Machine-learning estimates, not calculations

Co2MnGa(100)/ZnSb(100) by ML-estimated r2SCAN+rVV10 (remark: this method failed a lab check: work of separation) → work of separation 2.46 J/m²